* C6H6O2Se (space group P21/c): ML-r²SCAN+rVV10 effective mass of holes 4.1 m0
* MgNa₂I₄ (space group Cmmm, orthorhombic): ML-r²SCAN+U+rVV10 effective mass of holes 1.58 m0
* CrLiNaKBr₆ (space group C2/c, monoclinic): ML-r²SCAN+U effective mass of holes 4.6 m0
* Cu₃As₄O₆F₆ (space group Cm, monoclinic): ML-r²SCAN effective mass of holes 5.2 m0
* Bi₂MgSrNa₂ (space group Pmc2₁, orthorhombic): ML-r²SCAN+rVV10 effective mass of holes 0.36 m0
* C₁₁H₁₄N₂O₄S (space group P2₁, monoclinic): ML-r²SCAN+rVV10 effective mass of holes 9.3 m0
* Y3NbGe6P2O24 (space group P212121): ML-r²SCAN effective mass of holes 15.7 m0
* NaCs2AcP2 (space group Cmce): ML-r²SCAN effective mass of holes 1.32 m0
* ordered Sc₀.₇₅Ga₀.₂₅N (space group P4̄3m, cubic): ML-r²SCAN effective mass of holes 1.60 m0
* Mg₃Na₂Br₈ (space group R3̄m, rhombohedral): ML-r²SCAN+U+rVV10 effective mass of holes 2.73 m0
* InRb₃Br₆ (space group P4₂/m, tetragonal): ML-r²SCAN+rVV10 effective mass of holes 6.2 m0
* Sr₄AsCl₅ (space group C2/m, monoclinic): ML-r²SCAN+rVV10 effective mass of holes 1.05 m0
* TlDy₂Cs₂Br₄Cl₇ (space group P4nc, tetragonal): ML-r²SCAN+rVV10 effective mass of holes 2.07 m0
* (Se₄H₆O₂Y₂)(Se₂H₂O₄)·2H₂O (space group P1̄, triclinic): ML-r²SCAN+rVV10 effective mass of holes 3.13 m0
* ordered Cs₁.₅K₁.₅Ta₀.₅Nb₀.₅F₇ (space group Cm, monoclinic): ML-r²SCAN effective mass of holes 38 m0
* Mg₂OS (space group Pmmn, orthorhombic): ML-r²SCAN effective mass of holes 0.96 m0
* CsLa5S8 (space group C2/m): ML-r²SCAN effective mass of holes 2.65 m0
* ordered Sr₀.₅Ca₀.₅F₂ (space group I4₁/amd, tetragonal): ML-r²SCAN effective mass of holes 4.2 m0
* Sn₂GeBr₆ (space group P3̄m1, trigonal): ML-r²SCAN+rVV10 effective mass of holes 1.97 m0
* Pr2MnZrO6 (space group P21/c): ML-r²SCAN+U effective mass of holes 7.0 m0
* Al₃K₂RbF₁₂ (space group R3̄m, rhombohedral): ML-r²SCAN effective mass of holes 18.9 m0
* Ge₁₂H₁₆Cl₄N₂Pd (space group C2/m, monoclinic): ML-r²SCAN+rVV10 effective mass of holes 1.95 m0
* Bi2ScO4F (space group P4/mmm): ML-r²SCAN effective mass of holes 1.06 m0
* Mn14H15Cl2O3Zn (space group P-1): ML-r²SCAN+rVV10 effective mass of holes 7.1 m0